| crystal | functional | remark | density [g/cm³] |
|---|---|---|---|
| amorphous Ni68Nb26Al6 oxynitride with 50% N | ML-r2SCAN+rVV10 | a learned potential made the glass | 5.53 |
| amorphous Si58Ba32Ni10 oxide | ML-r2SCAN+rVV10 | a learned potential made the glass | 3.79 |
| non-crystalline 45.1ZrO₂-22Ta₂O₅-15.9HfO₂-17.1TiO₂ (mol%) | ML-r2SCAN+rVV10 | a learned potential made the glass | 6.74 |
| non-crystalline Ta₀.₇₆Si₀.₁₆Ba₀.₀₈O₁.₁₇₄N₀.₇₅₁ | ML-r2SCAN+rVV10 | a learned potential made the glass | 7.59 |
| amorphous Te83Si17 oxide | ML-r2SCAN+rVV10 | a learned potential made the glass | 5.15 |
| non-crystalline Bi₃₈Te₃₇S₂₅ | ML-r2SCAN+rVV10 | a learned potential made the glass | 6.12 |
| a-Ca₆₉Ti₂₀Cu₁₁ | ML-r²SCAN | a learned potential made the glass | 2.15 |
| a-Zr₈₄Ir₁₆ | ML-r²SCAN | a learned potential made the glass | 8.20 |
| a-Sc₅₆Ni₄₄ | ML-r²SCAN | a learned potential made the glass | 4.97 |
| amorphous La61Sr39 oxide | ML-r2SCAN+rVV10 | a learned potential made the glass | 5.45 |
| amorphous Zn44Al34In22 oxide | ML-r2SCAN+rVV10 | a learned potential made the glass | 5.02 |
| amorphous Fe80B10Ni10 | ML-r²SCAN | a learned potential made the glass | 7.62 |
| non-crystalline 44.4SnO₂-38.6TiO₂-17In₂O₃ (mol%) | ML-r2SCAN+rVV10 | a learned potential made the glass | 5.90 |
| non-crystalline Ge₂₀Sb₆As₅S₆₉ | ML-r2SCAN+rVV10 | a learned potential made the glass | 2.83 |
| non-crystalline Zr₃₆Sb₁₀Si₁₄S₄₀ | ML-r2SCAN+rVV10 | a learned potential made the glass | 4.83 |
| non-crystalline 79.6HfO₂-15.7TiO₂-4.7La₂O₃ (mol%) | ML-r2SCAN+rVV10 | a learned potential made the glass | 8.42 |
| non-crystalline 88.3GeO₂-11.7Y₂O₃ (mol%) | ML-r2SCAN+rVV10 | a learned potential made the glass | 4.39 |
| amorphous Si70Zn21B9 oxide | ML-r2SCAN+rVV10 | a learned potential made the glass | 2.63 |
| amorphous Se25Hf75 | ML-r2SCAN+rVV10 | a learned potential made the glass | 12.44 |
| non-crystalline Si₀.₅₂Al₀.₂₉Ti₀.₁₉O₀.₇₄₂N₀.₇₄₂ | ML-r2SCAN+rVV10 | a learned potential made the glass | 3.12 |
| non-crystalline Nb₁₇As₈₃ | ML-r2SCAN+rVV10 | a learned potential made the glass | 5.38 |
| a-TaSiBON (23 at.% Ta, 7.1 at.% Si, 3.7 at.% B, 43.6 at.% O and 22.5 at.% N) | ML-r2SCAN+rVV10 | a learned potential made the glass | 6.95 |
| a-W₄₅Ir₃₈Pt₁₇ | ML-r²SCAN | a learned potential made the glass | 16.26 |
| non-crystalline 93.9HfO₂-4.1TiO₂-2Nb₂O₅ (mol%) | ML-r2SCAN+rVV10 | a learned potential made the glass | 9.12 |
| non-crystalline Sb₂₃As₂₅S₅₂ | ML-r2SCAN+rVV10 | a learned potential made the glass | 3.85 |
| non-crystalline B₆₀W₃₄Nb₆ | ML-r²SCAN | a learned potential made the glass | 11.93 |
| non-crystalline Zr₅Ta₈₁Se₁₄ | ML-r2SCAN+rVV10 | a learned potential made the glass | 14.27 |
| amorphous Y47Al40As13 oxynitride with 17% N | ML-r2SCAN+rVV10 | a learned potential made the glass | 4.42 |
| non-crystalline Ga₀.₉₇La₀.₀₃ON₀.₃₃₃ | ML-r2SCAN+rVV10 | a learned potential made the glass | 5.33 |
| non-crystalline 48WO₃-38SiO₂-14ZrO₂ (mol%) | ML-r2SCAN+rVV10 | a learned potential made the glass | 4.32 |
| non-crystalline 26Al₂O₃-26.7K₂O-47.3ZnO (mol%) | ML-r2SCAN+rVV10 | a learned potential made the glass | 3.35 |
| amorphous Sn69Al17Ge14 oxide | ML-r2SCAN+rVV10 | a learned potential made the glass | 5.89 |